Estimated by a model fitted to DFT

cubic carbon (#227), N–Ni defect pair (N_i–Ni_i) / estimated HSE06 hybrid DFT (remark: shallow levels aren't counted) / (+/0) defect level above the top of the valence band 1.91 eV